ML-r²SCAN+rVV10 with HSE06 band edges predicts that I41md TaAs(001) on Fddd RuGa2(010) (remark: this method failed a lab check) has an electron barrier of 0.7 eV.